Key facts about Hf<sub>5</sub>Al<sub>2</sub>Cr
• ML-estimated characteristic Debye temperature: 286 K

Key facts about Sr2Zn2NiAs2O2
• ML-estimated characteristic Debye temperature: 253 K